Predictions of a model fitted to DFT for possibly hypothetical materials (not simulated directly).

ML-r²SCAN+rVV10 run on cubic Ge (100)/β-Co (100) interface (remark: this method failed a lab check) finished: work of separation = 3.0 J/m²
ML-r²SCAN+rVV10 run on monoclinic Bi2Se3O10 (100)/cubic Si (110) interface, fit 2 (remark: this method failed a lab check) finished: work of separation = 1.9 J/m²
ML-r²SCAN+rVV10 run on trigonal SiO2 (10-10)/hexagonal Hf (0001) interface, fit 2 (remark: this method failed a lab check) finished: work of separation = 3.9 J/m²
ML-r²SCAN+rVV10 run on R32 Ga7Te10(01-12) on R-3c RhF3(0001) (remark: this method failed a lab check) finished: work of separation = 2.1 J/m²
ML-r²SCAN+rVV10 run on D019 Ti3Al (0001)/t-ZrO2 (001) interface, fit 3 (remark: this method failed a lab check) finished: work of separation = 3.0 J/m²
ML-r²SCAN+rVV10 run on body-centered cubic Na (110)/rhombohedral SrCN2 (01-12) interface (remark: this method failed a lab check) finished: work of separation = 0.3 J/m²
ML-r²SCAN+rVV10 run on cubic YMg (110)/rhombohedral BaTiF6 (01-12) interface (remark: this method failed a lab check) finished: work of separation = 1.3 J/m²
ML-r²SCAN+rVV10 run on cubic BaF2 (111)/orthorhombic InGaN2 (110) [wurtzite (10-10)] interface (remark: this method failed a lab check) finished: work of separation = 0.9 J/m²
ML-r²SCAN+rVV10 run on pyrite-type PdSb2 (110)/orthorhombic Gd3NbO7 (100) interface (remark: this method failed a lab check) finished: work of separation = 1.1 J/m²
ML-r²SCAN+rVV10 run on cubic LaPd3 (111)/cubic CdTe (100) interface (remark: this method failed a lab check) finished: work of separation = 1.5 J/m²
ML-r²SCAN+rVV10 run on cubic PbF2 (111)/tetragonal BaTiO3 (110) interface (remark: this method failed a lab check) finished: work of separation = 1.4 J/m²
ML-r²SCAN+rVV10 run on PuBr3-type DyCl3 (010)/fcc Cu (110) interface, fit 3 (remark: this method failed a lab check) finished: work of separation = 0.5 J/m²